Estimates from a network trained on simulations for known or invented materials (not simulated directly).

MgCdSe2 (R3m) | ML-r²SCAN+rVV10 | universal anisotropy index A^U: 0.96
RhSn₄Ti (I4/mcm) | ML-DFT (r2SCAN) | universal anisotropy index A^U: 0.52
BiGa₂O₆ (P4₂/mnm) | ML-DFT (r2SCAN) | universal anisotropy index A^U: 1.43
Fe₃Li₃Na₃O₁₆P₄ (I2₁3) | ML-r²SCAN+U | universal anisotropy index A^U: 0.140